Surrogate-model predictions

| compound | symmetry | case | functional | result |
|---|---|---|---|---|
| ordered Hf0.5Zr0.5O2 | Pc, monoclinic | Ba–W defect pair (BaZr–WZr), alloy in an ordered configuration | ML-estimated DFT-HSE06 | pair binding energy (Ba_{Zr}^{-2} + W_{Zr}^{-1} -> (Ba_{Zr}–W_{Zr})^{-3}, isolated defects minus complex) -0.12 eV |
| rhombohedral LaAlO3 | - | vacancy–C defect pair (V_{La}–C_{i}) | surrogate DFT-HSE06 | pair binding energy (neutral defects, isolated defects minus complex) 9.18 eV |
| diamond cubic Si | - | Pd–N defect pair (Pd_{Si}–N_{i}) | ML-predicted DFT-HSE06 | pair binding energy (p-type limit, EF = Ev, isolated defects minus complex) 0.87 eV |
| o-HfO2 | Pca21, orthorhombic | W–vacancy defect pair (WHf–VHf) | ML-DFT-HSE06 | pair binding energy (W_{Hf}^{0} + V_{Hf}^{-4} -> (W_{Hf}–V_{Hf})^{-4}, isolated defects minus complex) 0.19 eV |
| C | Fd-3m, cubic | In–O defect pair (InC–OC) | surrogate DFT-HSE06 | pair binding energy (neutral defects, isolated defects minus complex) 5.68 eV |
| hexagonal GaN | - | vacancy–K defect pair (V_{Ga}–K_{i}) | surrogate DFT-HSE06 | pair binding energy (V_{Ga}^{-3} + K_{i}^{+1} -> (V_{Ga}–K_{i})^{-2}, isolated defects minus complex) 3.15 eV |
| rutile SnO2 | P42/mnm | Si on Sn's site next to interstitial Ni | ML-DFT-HSE06 | pair binding energy (Si_{Sn}^{0} + Ni_{i}^{+2} -> (Si_{Sn}–Ni_{i})^{+2}, isolated defects minus complex) 0.84 eV |
| β-Ga2O3 | C2/m | Ti on Ga's site next to interstitial Ni | surrogate DFT-HSE06 | pair binding energy (Ti_{Ga}^{+1} + Ni_{i}^{+2} -> (Ti_{Ga}–Ni_{i})^{+3}, isolated defects minus complex) -0.86 eV |
| monoclinic ZrO2 | P21/c | Ga on O's site next to S on O's site | surrogate DFT-HSE06 | pair binding energy (neutral defects, isolated defects minus complex) 1.02 eV |
| alpha-quartz SiO2 | P3221 | C on O's site next to Cu on Si's site | ML-estimated DFT-HSE06 | pair binding energy (C_{O}^{0} + Cu_{Si}^{-2} -> (C_{O}–Cu_{Si})^{-2}, isolated defects minus complex) 2.05 eV |
| 3C-SiC | F-43m, cubic | P–S defect pair (PC–SC) | ML-predicted DFT-HSE06 | pair binding energy (P_{C}^{+1} + S_{C}^{+2} + 2 e⁻ -> (P_{C}–S_{C})^{+1}, isolated defects minus complex) -0.42 eV |
| diamond-cubic Ge | Fd-3m | Ca on Ge's site next to Mg on Ge's site | ML-estimated DFT-HSE06 | pair binding energy (Ca_{Ge}^{0} + Mg_{Ge}^{-2} + h⁺ -> (Ca_{Ge}–Mg_{Ge})^{-1}, isolated defects minus complex) 1.11 eV |
| molybdenite (MoS2) | P63/mmc, hexagonal | Ga–Nb defect pair (GaMo–NbMo) | ML-estimated DFT-HSE06 | pair binding energy (Ga_{Mo}^{0} + Nb_{Mo}^{-1} -> (Ga_{Mo}–Nb_{Mo})^{-1}, isolated defects minus complex) 0.06 eV |
| zinc-blende InP | F-43m | Ga on In's site next to Si on In's site | ML-predicted DFT-HSE06 | pair binding energy (p-type limit, EF = Ev, isolated defects minus complex) -0.04 eV |
| wurtzite AlN | - | Ag–Ti defect pair (AgAl–TiAl) | ML-DFT-HSE06 | pair binding energy (n-type limit, EF = Ec, isolated defects minus complex) -0.39 eV |
| 2H-WSe2 | P63/mmc | vacancy of Se next to interstitial Li | ML-DFT-HSE06 | pair binding energy (V_{Se}^{-1} + Li_{i}^{+1} + e⁻ -> (V_{Se}–Li_{i})^{-1}, isolated defects minus complex) 0.91 eV |
| α-Al2O3 | - | Br–C defect pair (BrO–CAl) | ML-DFT-HSE06 | pair binding energy (Br_{O}^{+1} + C_{Al}^{-1} -> (Br_{O}–C_{Al})^{0}, isolated defects minus complex) 1.96 eV |
| B4 ZnO | - | As–vacancy defect pair (AsZn–VZn) | ML-predicted DFT-HSE06 | pair binding energy (EF = Ev + Eg/2, isolated defects minus complex) 3.09 eV |
| InGaZnO4 | P2/m, monoclinic | Mg–W defect pair (MgGa–WIn), alloy in an ordered configuration | surrogate DFT-HSE06 | pair binding energy (n-type limit, EF = Ec, isolated defects minus complex) 0.35 eV |
| β-Si3N4 | - | Se–O defect pair (Se_{N}–O_{i}) | ML-estimated DFT-HSE06 | pair binding energy (neutral defects, isolated defects minus complex) 3.57 eV |
| A-La2O3 | - | Si–Cu defect pair (Si_{La}–Cu_{i}) | surrogate DFT-HSE06 | pair binding energy (Si_{La}^{+1} + Cu_{i}^{+2} -> (Si_{La}–Cu_{i})^{+3}, isolated defects minus complex) 0.58 eV |
| zinc-blende ZnS | - | C–N defect pair (CS–NS) | ML-predicted DFT-HSE06 | pair binding energy (C_{S}^{0} + N_{S}^{-1} -> (C_{S}–N_{S})^{-1}, isolated defects minus complex) 0.46 eV |
| ZB GaAs | - | In–Ta defect pair (InGa–TaGa) | ML-predicted DFT-HSE06 | pair binding energy (In_{Ga}^{0} + Ta_{Ga}^{+1} -> (In_{Ga}–Ta_{Ga})^{+1}, isolated defects minus complex) 0.05 eV |
| bixbyite In2O3 | Ia-3 | Ag on In's site next to Ca on In's site | estimated DFT-HSE06 | pair binding energy (Ag_{In}^{0} + Ca_{In}^{-1} -> (Ag_{In}–Ca_{In})^{-1}, isolated defects minus complex) 0.4 eV |